ML-DFT (r2SCAN) gives amorphous HfO2-TiO2-Al2O3 (molar ratio 56.2:31.5:12.4) (remark: a learned potential made the glass) a dielectric constant κ (static) of 19.0.
ML-DFT (r2SCAN) predicts that amorphous Hf46Zr29La25 oxynitride with 29% N (remark: a learned potential made the glass) has a dielectric constant κ (static) of 24.7.